Estimates from a network trained on simulations for real and hypothetical materials.

With ML-r²SCAN+rVV10 with HSE06 band edges, we obtain for InPO4(011) on top of GeSb2Te4(0001) a valence offset (film less substrate) of -3.38 eV.